Estimated by a model fitted to DFT

Compound & Method & Remark & Work of separation [J/m²] \\
\hline
KLaTe2 (01-12) (R-3m)/InP (111)A (F-43m) interface & ML-r2SCAN+rVV10 & - & 0.83 \\
TaSe3 (001) (P21/m)/NbIr3 (110) (Pm-3m) interface & ML-r2SCAN+rVV10 & - & 2.47 \\
Nb3Sn (110) (Pm-3n)/LaAlO3 (10-14) (R-3c) interface & ML-r2SCAN+rVV10 & this method failed a lab check: work of separation & 2.14 \\
SrTl (110) (Pm-3m)/CoSi (100) (P213) interface & ML-r2SCAN+rVV10 & - & 1.99 \\
Mo2GaC (0001) (P63/mmc)/LaAlO3 (11-20) (R-3c) interface & ML-r2SCAN+rVV10 & this method failed a lab check: work of separation & 2.06 \\
Fd-3m ZnAl2S4(110) on Fm-3m ZrO2(110) & ML-r2SCAN+rVV10 & - & 0.87 \\
MoN (11-20) (P63mc)/SrHg (110) (Pm-3m) interface & ML-r2SCAN+rVV10 & - & 2.04 \\
NiSi (001) (Pnma)/RuIn3 (001) (P42/mnm) interface & ML-r2SCAN+rVV10 & this method failed a lab check: work of separation & 2.42 \\
NbAs2 (20-1) (C2/m)/Ti9Se2 (010) (Pbam) interface & ML-r2SCAN+rVV10 & - & 2.44 \\
LaPd3 (100) (Pm-3m)/RhSi (100) (P213) interface & ML-r2SCAN+rVV10 & - & 3.26 \\
HfSi (001) (Pnma)/Ga2Se3 (010) (Cc) interface & ML-r2SCAN+rVV10 & this method failed a lab check: work of separation & 1.26 \\
Fm-3m CsH(100) on Fm-3m K2Pt(110) & ML-r2SCAN+rVV10 & - & 0.33 \\
Co (110) (Fm-3m)/Pd3S (111) (Cmcm) interface & ML-r2SCAN+rVV10 & - & 3.23 \\
Ti2N (110) (P42/mnm)/MgBe2N2 (10-11) (P-3m1) interface & ML-r2SCAN+rVV10 & this method failed a lab check: work of separation & 1.23 \\
Li2ZrF6 (10-11) (P-31m)/RbLaO2 (0001) (R-3m) interface & ML-r2SCAN+rVV10 & - & 0.2 \\
P4/nmm TaMoN(001) on Fm-3m HfN(100) & ML-r2SCAN+rVV10 & - & 4.02 \\
NdS (100) (Fm-3m)/BeSe (100) (F-43m) interface & ML-r2SCAN+rVV10 & this method failed a lab check: work of separation & 1 \\
YPtSb (100) (F-43m)/SnO2 (110) (P42/mnm) interface & ML-r2SCAN+rVV10 & - & 1.89 \\
La2O3 (0001) (P-3m1)/InN (0001)A (P63mc) interface & ML-r2SCAN+rVV10 & - & 2.03 \\
P6/mmm LaZn5(10-10) on Pna21 CdP2(100) & ML-r2SCAN+rVV10 & this method failed a lab check: work of separation & 1.6 \\
ZrRh3 (111) (Pm-3m)/La2O2S (0001) (P-3m1) interface & ML-r2SCAN+rVV10 & this method failed a lab check: work of separation & 1.55 \\
Ba2NF (10-14) (R-3m)/BN (100) (F-43m) interface & ML-r2SCAN+rVV10 & - & 2.27 \\
ThSe (100) (Fm-3m)/YbIn (100) (Pm-3m) interface & ML-r2SCAN+rVV10 & - & 1.29 \\
Fm-3m K2S(111) on P63mc MgTe(10-10) & ML-r2SCAN+rVV10 & - & 0.48 \\